Surrogate-model predictions

ML-estimated hybrid DFT (HSE06) gives As on Ca's site next to Na on Ca's site in CaF2 (space group Fm-3m) a binding energy of the complex for As_Ca^• + Na_Ca′ -> (As_Ca-Na_Ca)^× (> 0 is attractive) of 0.54 eV.